crystal & symmetry & case & theory & result \\
\hline
Y$_{3}$Al$_{5}$O$_{12}$ & Ia$\bar{3}$d, #230 & - & ML-r²SCAN & electron effective mass 1.04 m_0 \\
Hf$_{18}$Sc$_{2}$Si$_{3}$Ge$_{3}$ & Immm, #71 & (323)-oriented surface & ML-PBEsol & work function 3.74 eV \\